Values estimated by a neural network for materials that may not exist (not calculations):

At the ML-HSE06 level, CuAl2S3I (P1, No. 1) shows a predicted band gap of 3.45 eV.
According to ML-HSE06+D3, ordered K2Te0.5Se0.5 (P4/mmm, No. 123) has a predicted band gap of 2.93 eV.
At the ML-r²SCAN and r²SCAN+rVV10 level, CsNa3TiCd12S18 (C2/c, No. 15) shows a static dielectric constant of 11.6.
At the ML-r2SCAN level, Al3Tl on a HfO2 substrate (remark: a learned potential made the glass; this method failed a lab check) shows an effective work function of 3.47 eV.